an In0.9375Ga0.0625As0.375P0.625/Al0.3125Ga0.6875As0.0625Sb0.9375 heterostructure on a (001) In0.625Al0.375As substrate was studied in ML-HSE06 + spin-orbit coupling (remark: this method failed a lab check), where its valence-band edge of In0.9375Ga0.0625As0.375P0.625 above that of Al0.3125Ga0.6875As0.0625Sb0.9375 equals -0.85 eV. Within ML-HSE06 + spin-orbit coupling, an InAs0.875P0.125/Hg0.6875Zn0.25Cd0.0625Se heterostructure on a (001) GaAs substrate (remark: this method failed a lab check) is found to have a valence-band edge of InAs0.875P0.125 above that of Hg0.6875Zn0.25Cd0.0625Se of 0.34 eV. Within ML-HSE06 + spin-orbit coupling, In0.25Ga0.75As0.5625P0.4375/In0.0625Al0.9375As on In0.375Ga0.625As(001) (remark: this method failed a lab check) is found to have a valence-band edge of In0.25Ga0.75As0.5625P0.4375 above that of In0.0625Al0.9375As of 0.36 eV. Zn0.125Mg0.875S0.25Te0.75/In0.125Al0.875As0.125Sb0.875 on InP(001) was studied in ML-HSE06 + spin-orbit coupling (remark: this method failed a lab check), where its valence-band edge of Zn0.125Mg0.875S0.25Te0.75 above that of In0.125Al0.875As0.125Sb0.875 equals -1.18 eV. In0.875Ga0.125As0.5Sb0.5/In0.75Al0.25As0.0625Sb0.9375 on InAs(110) was studied in ML-HSE06 + spin-orbit coupling (remark: this method failed a lab check), where its valence-band edge of In0.875Ga0.125As0.5Sb0.5 above that of In0.75Al0.25As0.0625Sb0.9375 equals -0.27 eV. Within ML-HSE06 + spin-orbit coupling, an Al0.125Ga0.875P/In0.25Ga0.75As0.5P0.5 heterostructure on a (001) GaP substrate (remark: this method failed a lab check) is found to have a valence-band edge of Al0.125Ga0.875P above that of In0.25Ga0.75As0.5P0.5 of -0.59 eV. an AlP/In0.1875Al0.1875Ga0.625P heterostructure on a (001) GaP substrate was studied in ML-HSE06 + spin-orbit coupling (remark: this method failed a lab check), where its valence-band edge of AlP above that of In0.1875Al0.1875Ga0.625P equals -0.57 eV. a MgS0.4375Se0.5625/Zn0.6875Mg0.3125S0.0625Se0.9375 heterostructure on a (001) Ge substrate was studied in ML-HSE06 + spin-orbit coupling (remark: this method failed a lab check), where its valence-band edge of MgS0.4375Se0.5625 above that of Zn0.6875Mg0.3125S0.0625Se0.9375 equals -0.76 eV. Within ML-HSE06 + spin-orbit coupling, a Hg0.4375Mg0.5625S/GaAs0.8125Sb0.1875 heterostructure on a (001) ZnSe substrate (remark: this method failed a lab check) is found to have a valence-band edge of Hg0.4375Mg0.5625S above that of GaAs0.8125Sb0.1875 of -1.69 eV. an InAs0.9375Sb0.0625/In0.875Al0.125Sb heterostructure on a (001) CdTe substrate was studied in ML-HSE06 + spin-orbit coupling (remark: this method failed a lab check), where its valence-band edge of InAs0.9375Sb0.0625 above that of In0.875Al0.125Sb equals -0.22 eV. Within ML-HSE06 + spin-orbit coupling, a Zn0.3125Mg0.6875S0.625Se0.375/Si0.6875Ge0.3125 heterostructure on a (110) Si0.75Ge0.25 substrate (remark: this method failed a lab check) is found to have a valence-band edge of Zn0.3125Mg0.6875S0.625Se0.375 above that of Si0.6875Ge0.3125 of -1.86 eV. an Al0.6875Ga0.3125Sb/InAs heterostructure on a (110) AlSb substrate was studied in ML-HSE06 + spin-orbit coupling (remark: this method failed a lab check), where its valence-band edge of Al0.6875Ga0.3125Sb above that of InAs equals 0.27 eV.